# ML estimates

With ML-vdW-DF3-opt2, we obtain for TiSi15Se16Te16 (P1) an E_f of -0.22 eV atom⁻¹.
Calculations on MgTiAu2 (Pmmm) with ML-DFT-r2SCAN yield an E_f of -0.51 eV atom⁻¹.